Surrogate-model predictions for known or invented materials (not first-principles results):

ML-DFT (r2SCAN) run on B2Se3 (space group R32) finished: estimated band gap = 2.21 eV
ML-hybrid DFT (HSE06) run on PbZn7(O2)8(11-20) surface (space group R-3), from the bulk band edges finished: ionization potential = 6.63 eV
ML-r2SCAN+rVV10 run on cadmium selenide (100) (F-43m)/magnesium silicide (111) (Fm-3m) interface (remark: this method failed a lab check) finished: work of separation = 1.00 J/m²
ML-r2SCAN, quasi-harmonic to first order run on Ni2GaAlS5 (space group P63mc) finished: mean linear thermal expansion at 300 K by r2SCAN = 8.5 10⁻⁶/K
ML-r2SCAN+rVV10 run on NbP2O7 (space group P21) finished: shear modulus = 33.1 GPa
ML-r2SCAN with HSE06 band edges run on RuTe2 (space group Pnnm), Bi atom occupying a Te lattice site, Δμ at the growth limit of lowest defect ΔHf (remark: further charges may be stable) finished: formation energy with Fermi level in mid gap = 0.53 eV
ML-DFT (r2SCAN) run on Ca2LaGeS4Cl3(101) surface (space group P1) finished: ionization potential = 6.39 eV
ML-DFT (r2SCAN) run on CsLiTiO3 (space group P63/mcm) finished: energy of formation = -2.66 eV per atom
ML-DFT (r2SCAN) run on B solute in Ir at 550 K finished: free energy of segregation to grain boundaries = -1.68 eV
ML-DFT (r2SCAN) run on GaAg4Rh3S8 (space group R3m), Ag and Ga on each other's sites, charge: 0 finished: energy to exchange two nearby atoms = 0.91 eV
ML-DFT (r2SCAN) run on MgGaAlS4 (space group I-4) (remark: without LO-TO splitting) finished: top optical phonon = 438 cm⁻¹
ML-r2SCAN and r2SCAN+rVV10 run on Ba3InTe2Se2Br (space group Cm) finished: static permittivity = 12.7
ML-r2SCAN with HSE06's shift run on non-crystalline SnGeS (atomic ratio Sn:Ge:S = 17:42:41) (remark: a learned potential made the glass; this method failed a lab check) finished: estimated Tauc gap = 0.67 eV
ML-DFT (r2SCAN) run on LiSr4SiS4 (space group Pban) finished: energy of formation = -1.96 eV per atom
ML-DFT (r2SCAN) run on non-crystalline WTaB (atomic ratio W:Ta:B = 49:5:46) (remark: a learned potential made the glass; the modulus is about 15% above a fully relaxed glass's) finished: Young's modulus = 308 GPa
ML-r2SCAN+rVV10 run on gallium nitride (11-20) (P63mc)/gallium arsenide (100) (F-43m) interface (remark: this method failed a lab check) finished: work of separation = 1.72 J/m²